Estimated by a model fitted to DFT

ML-predicted r2SCAN+rVV10 run on Cmcm TiSi2(001) on P63/mcm Zr5Al3C(10-10) finished: ideal work of separation = 2.95 J/m^2
ML-predicted r2SCAN+rVV10 run on I4/mmm VNi3(001) on I41/a SrMoO4(001) (remark: this method failed a lab check: work of separation) finished: ideal work of separation = 1.84 J/m^2
ML-predicted r2SCAN+rVV10 run on hexagonal C(0001)/pyrite-type PdAs₂(111) finished: ideal work of separation = 0.46 J/m^2
ML-predicted r2SCAN+rVV10 run on C15 ZrW₂(100)/orthorhombic Sb₂S₃(100) (remark: this method failed a lab check: work of separation) finished: ideal work of separation = 3.53 J/m^2
ML-predicted r2SCAN+rVV10 run on cubic VH₂(110)/L12 VIr₃(100) finished: ideal work of separation = 4.32 J/m^2
ML-predicted r2SCAN+rVV10 run on Ga(010) on LiNbO3(11−20) (lithium niobate structure) (remark: this method failed a lab check: a work of adhesion's change between two substrates) finished: ideal work of separation = 0.75 J/m^2
ML-predicted r2SCAN+rVV10 run on Si-terminated A15-structured Mo₃Si(110) covered by Cu(111) (remark: this method has passed no lab check, and failed one on pairs that react) finished: ideal work of separation = 3.13 J/m^2
ML-predicted r2SCAN+rVV10 run on hexagonal PdTe(0001)/tetragonal HfSiS(001) finished: ideal work of separation = 0.91 J/m^2
ML-predicted r2SCAN+rVV10 run on Pnma Co2Si(101) on P4/mmm FePd(101) finished: ideal work of separation = 4.02 J/m^2
ML-predicted r2SCAN+rVV10 run on monoclinic Ni₃Sn₄(001)/hexagonal Re(101̄1) finished: ideal work of separation = 3.6 J/m^2
ML-predicted r2SCAN+rVV10 run on TaN(101̄0) [P6̄2m]/cubic RuAl(100) finished: ideal work of separation = 5.67 J/m^2
ML-predicted r2SCAN+rVV10 run on P42/mnm RuO2(100) on Pnma SrTa2O6(100) (remark: this method failed a lab check: work of separation) finished: ideal work of separation = 1.48 J/m^2
ML-predicted r2SCAN+rVV10 run on I-43d Cu15Si4(110) on Im-3m Li(110) finished: ideal work of separation = 2.14 J/m^2
ML-predicted r2SCAN+rVV10 run on R-3m LaCuO2(01-12) on P21/c HfO2(111) finished: ideal work of separation = 1.47 J/m^2
ML-predicted r2SCAN+rVV10 run on hexagonal Pt₂B(0001)/orthorhombic Pd₃S(111) finished: ideal work of separation = 3.13 J/m^2
ML-predicted r2SCAN+rVV10 run on hexagonal NbSe₂(0001)/6H SiC(0001)A (remark: this method failed a lab check: work of separation) finished: ideal work of separation = 1.47 J/m^2
ML-predicted r2SCAN+rVV10 run on tetragonal CuAu(101)/trigonal Ag₂F(101̄0) finished: ideal work of separation = 1.57 J/m^2
ML-predicted r2SCAN+rVV10 run on orthorhombic W₂C(101)/cubic HfRu(110) finished: ideal work of separation = 4.34 J/m^2
ML-predicted r2SCAN+rVV10 run on P42/mnm IrO2(101) on Fm-3m Cu(100) finished: ideal work of separation = 2.37 J/m^2
ML-predicted r2SCAN+rVV10 run on hexagonal Ru₇B₃(0001)/rhombohedral GeSb₂Te₄(0001) (remark: this method failed a lab check: work of separation) finished: ideal work of separation = 2.48 J/m^2
ML-predicted r2SCAN+rVV10 run on tetragonal MoSi₂(101)/cubic HfC(100) finished: ideal work of separation = 2.55 J/m^2
ML-predicted r2SCAN+rVV10 run on orthorhombic Nb₂C(100)/rhombohedral RbLuS₂(0001) (remark: this method failed a lab check: work of separation) finished: ideal work of separation = 0.24 J/m^2
ML-predicted r2SCAN+rVV10 run on fcc Cu(100)/orthorhombic InS(100) (remark: this method failed a lab check: work of separation) finished: ideal work of separation = 1.24 J/m^2
ML-predicted r2SCAN+rVV10 run on Fm-3m Ca(100) on P63/mmc TaS2(0001) finished: ideal work of separation = 2.54 J/m^2
ML-predicted r2SCAN+rVV10 run on Pm-3m NiAl(110) on Pmn21 TaIrTe4(001) finished: ideal work of separation = 0.79 J/m^2
ML-predicted r2SCAN+rVV10 run on rhombohedral Al₂O₃(011̄2)/ε-ZnO₂H₂(101) finished: ideal work of separation = 1.4 J/m^2
ML-predicted r2SCAN+rVV10 run on L10 NbIr(101)/α-Cr₂O₃(0001) (remark: this method failed a lab check: work of separation) finished: ideal work of separation = 3.03 J/m^2
ML-predicted r2SCAN+rVV10 run on Pbcn V2C(110) on Pm-3m LiTl(100) finished: ideal work of separation = 2.57 J/m^2
ML-predicted r2SCAN+rVV10 run on WC-type ZrTe(101̄0)/orthorhombic ScGe(010) finished: ideal work of separation = 1.41 J/m^2
ML-predicted r2SCAN+rVV10 run on tetragonal InGaAs₂(100) [zincblende (110)]/cubic RuSi(110) finished: ideal work of separation = 1.92 J/m^2
ML-predicted r2SCAN+rVV10 run on Ru(0001) on CeO2(110) (fluorite structure) (remark: this method failed a lab check: a work of adhesion's change between two substrates) finished: ideal work of separation = 1.86 J/m^2
ML-predicted r2SCAN+rVV10 run on cubic NiAl(110)/Heusler Co₂MnGe(110) finished: ideal work of separation = 4.17 J/m^2